Machine-learning estimates, not calculations

{"formula": "baddeleyite (ZrO2)", "case": "Cl_O substitutional defect and the Nb-on-Zr substitution on neighbouring sites", "xc": "ML-estimated HSE06", "remark": "shallow levels aren't counted", "energy of the +4/+2 transition above the valence band top [eV]": 0.39}
{"formula": "β-Si3N4", "case": "interstitial iron next to an extra, interstitial lithium atom", "xc": "surrogate HSE06", "remark": "shallow levels aren't counted", "ε(+2/+1) referenced to the valence band edge [eV]": 2.24}
{"formula": "zinc-blende GaP", "sg": "F-43m", "case": "Br occupying one P site directly beside Se substituting for P", "xc": "estimated HSE06", "remark": "shallow levels aren't counted", "+3/+2 charge-state transition energy above the VBM [eV]": 1.19}
{"formula": "cubic Sc2O3", "case": "C_O-O_i pair", "xc": "estimated HSE06", "remark": "shallow levels aren't counted", "ε(+4/+2) − E_V [eV]": 2.38}
{"formula": "wurtzite GaN", "sg": "P63mc", "case": "Hf occupying one Ga site immediately neighbouring the O interstitial", "xc": "ML-predicted HSE06", "remark": "shallow levels aren't counted", "+1/-1 thermodynamic level (from VBM) [eV]": 2.08}
{"formula": "α-Al2O3", "case": "Mo_Al-Cu_i complex", "xc": "ML-estimated HSE06", "remark": "shallow levels aren't counted", "location of ε(-2/-3) above the valence band edge [eV]": 7.92}
{"formula": "monoclinic HfO2", "sg": "P21/c", "case": "N_O-N_O complex", "xc": "surrogate HSE06", "remark": "shallow levels aren't counted", "+2/+1 level relative to the VBM [eV]": 2.41}
{"formula": "InGaZnO4", "sg": "P2/m", "case": "Zn_Ga-O_i complex, an ordered alloy", "xc": "ML-estimated HSE06", "remark": "shallow levels aren't counted", "location of ε(+1/0) above the valence band edge [eV]": 0.35}
{"formula": "diamond cubic Si", "sg": "Fd-3m", "case": "V_Si vacancy next to a Cu interstitial", "xc": "ML-HSE06", "remark": "shallow levels aren't counted", "E(0/-1) − E_VBM [eV]": 0.66}
{"formula": "hafnon, HfSiO4", "case": "B occupying one Si site next to the Cd_Hf substitutional defect", "xc": "surrogate HSE06", "remark": "shallow levels aren't counted", "transition level above valence band (-1/-2) [eV]": 1.85}
{"formula": "zinc-blende SiGe", "sg": "F-43m", "case": "substitutional Ag on the Si sublattice paired with Sb substituting for Si, an ordered alloy", "xc": "ML-estimated HSE06", "remark": "shallow levels aren't counted", "ε(+1/0) − E_V [eV]": 0.18}
{"formula": "4H-SiC", "case": "nearest-neighbour pair of Sc occupying one Si site and one Cl atom in place of a host C atom", "xc": "ML-estimated HSE06", "remark": "shallow levels aren't counted", "transition level above valence band (+2/+1) [eV]": 2.3}
{"formula": "HfZrO4", "sg": "Pc", "case": "complex of a Ti_Hf substitution and a F atom at an interstitial site, an ordered alloy", "xc": "ML-predicted HSE06", "remark": "shallow levels aren't counted", "-2/-3 level relative to the VBM [eV]": 5.09}
{"formula": "rutile SnO2", "case": "nearest-neighbour pair of a single Zr atom replacing Sn and the Cl_i defect", "xc": "ML-HSE06", "remark": "shallow levels aren't counted", "(+2/+1) level measured from the valence band maximum [eV]": 0.38}
{"formula": "hexagonal La2O3", "case": "nearest-neighbor pair of a Mn_i interstitial and Zr substituting for La", "xc": "surrogate HSE06", "remark": "shallow levels aren't counted", "transition level above valence band (+3/+2) [eV]": 2.6}
{"formula": "zincite (ZnO)", "case": "single In atom replacing Zn immediately neighbouring Si on the O sublattice", "xc": "ML-HSE06", "remark": "shallow levels aren't counted", "ε(+5/+3) − E_V [eV]": 0.13}
{"formula": "β-Ga2O3", "case": "nearest-neighbor pair of a manganese atom at an interstitial site and calcium substituting for gallium", "xc": "ML-HSE06", "remark": "shallow levels aren't counted", "+1/0 level, VBM-referenced [eV]": 3.05}
{"formula": "wurtzite AlN", "case": "Mg on the Al site next to a Fe atom at an interstitial site", "xc": "ML-predicted HSE06", "remark": "shallow levels aren't counted", "0/-1 charge-state transition energy above the VBM [eV]": 4.08}
{"formula": "B1 MgO", "case": "I_O-P_O pair", "xc": "ML-estimated HSE06", "remark": "shallow levels aren't counted", "0/-2 ionization level above the VBM [eV]": 6.39}
{"formula": "cubic Y2O3", "sg": "Ia-3", "case": "Hf on Y's site next to Nb on Y's site", "xc": "ML-HSE06", "remark": "shallow levels aren't counted", "+1/0 charge-state transition energy above the VBM [eV]": 5.09}
{"formula": "zinc-blende ZnSe", "case": "extra F atom between lattice sites and the Sr-on-Zn substitution on neighbouring sites", "xc": "estimated HSE06", "remark": "shallow levels aren't counted", "+1/0 charge-state transition energy above the VBM [eV]": 0.1}
{"formula": "2H-WSe2", "sg": "P63/mmc", "case": "F_Se substitution paired with lanthanum substituting for tungsten", "xc": "ML-predicted HSE06", "remark": "shallow levels aren't counted", "ε(0/-1) − E_V [eV]": 0.7}
{"formula": "zircon, ZrSiO4", "case": "Ag atom occupying a Zr site next to As on the O site", "xc": "ML-estimated HSE06", "remark": "shallow levels aren't counted", "+1/0 level relative to the VBM [eV]": 2.09}
{"formula": "zinc-blende GaAs", "sg": "F-43m", "case": "C_As-Ga_As pair", "xc": "ML-estimated HSE06", "remark": "shallow levels aren't counted", "ε(0/-1) − E_V [eV]": 0.44}